Crystal & Space group & Case & Method & Result \\
\hline
ScTmGeO₄ & No. 62 & - & ML-r²SCAN & mean lattice thermal conductivity with one isotope of each element at 300 K by the Boltzmann equation in r2SCAN 4.6 W/(m K) \\
Y₅Si₃O₁₂N & No. 148 & temperature: 300 & ML-r²SCAN & mean lattice thermal conductivity with one isotope of each element at 300 K by the Boltzmann equation in r2SCAN 1.65 W/(m K) \\
Ca₂AgCd₂V₃O₁₂ & No. 142 & temperature: 300 & ML-r²SCAN & mean lattice thermal conductivity with one isotope of each element at 300 K by the Boltzmann equation in r2SCAN 1.39 W/(m K) \\
strontium cadmium yttrium oxide SrCd₂Y₆O₁₂ & No. 174 & for T = 300 K & ML-r²SCAN & isotopically pure lattice thermal conductivity 2.40 W/(m K) \\